# Values estimated by a neural network for materials that may not exist (not calculations)

Compound, Space group, Case, Functional, Remark, Result
Ti5Cr4GeO18, P1, -, ML-r2SCAN+U, -, formation energy per atom -2.8 eV/atom
Ga5O8H, P63mc, calculated at 300 K, ML-r2SCAN, -, lattice thermal conductivity without isotope scattering 7 W m⁻¹ K⁻¹
Tl2OsO5, Pnma, "(012) surface, from the bulk band edges", ML-HSE06, -, ionization potential 6.0 eV
Rb4TiWBr10Cl2, Fmm2, -, ML-r2SCAN+U+rVV10, -, estimated VBM–CBM gap 1.3 eV
EuSiO3, Pnma, "P on O's site, in the growth that favours it most", ML-r2SCAN with HSE06 band edges, further charges may be stable, defect formation energy at mid-gap 3.9 eV
Ga2Ag4La, Cmmm, -, ML-r2SCAN, -, K0 86 GPa
LuGaB2O6, R-3, -, ML-r2SCAN, -, effective mass of holes 2.3 m0
ZnPd6Cu, P4/mmm, -, ML-r2SCAN, -, K0 177 GPa
Co2MgO4, P4122, -, ML-r2SCAN, -, estimated VBM–CBM gap 0.8 eV
ScYO3, Pnma, "Mg_{Y} defect, growth conditions giving the lowest defect formation energy", ML-r2SCAN with HSE06 band edges, further charges may be stable, defect formation energy at mid-gap -0.2 eV
stack of two HfNBr monolayers, -, -, ML-r2SCAN+rVV10, this method failed a lab check, ideal work of separation 0.25 J m⁻²
melt-quenched amorphous Sb0.48S0.52, -, -, ML-r2SCAN, a learned potential made the glass, ε(0) 21